Estimated by a model fitted to DFT

Within ML-estimated r2SCAN+rVV10, the TmIn3(110)/ZrN(100) interface is found to have a work of separation per unit area of 1.55 J m⁻².
P4/nmm ZrSiS(001) on Pm-3m PrCd(100) was studied in ML-estimated r2SCAN+rVV10, where its work of separation per unit area equals 1.68 J m⁻².
Within ML-estimated r2SCAN+rVV10, the AlB2(10-12)/Sr(0001) interface is found to have a work of separation per unit area of 2.09 J m⁻².
the MgBr2(0001)/Bi2Ti4O11(201) interface was studied in ML-estimated r2SCAN+rVV10, where its work of separation per unit area equals 0.2 J m⁻².
the Ca3BiN(110)/ScAlO3(100) interface was studied in ML-estimated r2SCAN+rVV10, where its work of separation per unit area equals 1.3 J m⁻².
P-4m2 Si3Ge(110) [diamond structure (100)] on P21/c LaTaO4(100) was studied in ML-estimated r2SCAN+rVV10, where its work of separation per unit area equals 1.3 J m⁻².
Within ML-estimated r2SCAN+rVV10, Pnma CuSbS2(001) on Fm-3m NiO(100) is found to have a work of separation per unit area of 0.77 J m⁻².
the TaN(11-20) [P-6m2]/Be(0001) interface was studied in ML-estimated r2SCAN+rVV10, where its work of separation per unit area equals 3.2 J m⁻².
Within ML-estimated r2SCAN+rVV10, CuAu(101) on In2O3(0001) (corundum structure) (remark: this method failed a lab check: a work of adhesion's change between two substrates) is found to have an interface separation energy of 1.25 J m⁻².
Within ML-estimated r2SCAN+rVV10, Pm-3m PdCu3(100) on I41/a BaMoO4(001) (remark: this method failed a lab check: work of separation) is found to have a work of separation per unit area of 0.83 J m⁻².
Within ML-estimated r2SCAN+rVV10, the TaNi2(110)/Ti2O(10-10) interface is found to have a work of separation per unit area of 4.81 J m⁻².
Within ML-estimated r2SCAN+rVV10, the CoAl(110)/ZrSe2(0001) interface (remark: this method failed a lab check: work of separation) is found to have a work of separation per unit area of 0.89 J m⁻².
Within ML-estimated r2SCAN+rVV10, the Zr5Al3C(0001)/Sb(0001) interface is found to have a work of separation per unit area of 1.83 J m⁻².
a Rh(001) coating on antifluorite-type Na2O(110) was studied in ML-estimated r2SCAN+rVV10 (remark: this method failed a lab check: a work of adhesion's change between two substrates), where its interface separation energy equals 1.61 J m⁻².
Within ML-estimated r2SCAN+rVV10, the Co2Si(001)/SrMg2Bi2(10-11) interface (remark: this method failed a lab check: work of separation) is found to have a work of separation per unit area of 1.39 J m⁻².
Within ML-estimated r2SCAN+rVV10, the Ti(0001)/NdCd(100) interface is found to have a work of separation per unit area of 2.84 J m⁻².
Within ML-estimated r2SCAN+rVV10, Fm-3m YH2(111) on P4/nmm BaHCl(001) (remark: this method failed a lab check: work of separation) is found to have a work of separation per unit area of 0.32 J m⁻².
Pt(111) on SiO2(100) (rutile structure) was studied in ML-estimated r2SCAN+rVV10 (remark: this method failed a lab check: a work of adhesion's change between two substrates), where its interface separation energy equals 0.4 J m⁻².
Within ML-estimated r2SCAN+rVV10, the Mg2Si(111)/TiO2(100) [P4_2/mnm] interface is found to have a work of separation per unit area of 1.02 J m⁻².
Within ML-estimated r2SCAN+rVV10, the Cu2HgGeS4(001)/CuCl(100) interface is found to have a work of separation per unit area of 0.98 J m⁻².
Pm-3m LaPd3(100) on I-42d ZnSnP2(110) was studied in ML-estimated r2SCAN+rVV10 (remark: this method failed a lab check: work of separation), where its work of separation per unit area equals 2.34 J m⁻².
the PdCoO2(01-15)/Nb3Ge(100) interface was studied in ML-estimated r2SCAN+rVV10, where its work of separation per unit area equals 4.54 J m⁻².
Within ML-estimated r2SCAN+rVV10, the Ru4Si3(001)/MgGeP2(110) interface (remark: this method failed a lab check: work of separation) is found to have a work of separation per unit area of 2.51 J m⁻².
P4/mbm RbAlF4(001) on R-3c IrF3(10-14) was studied in ML-estimated r2SCAN+rVV10, where its work of separation per unit area equals 0.28 J m⁻².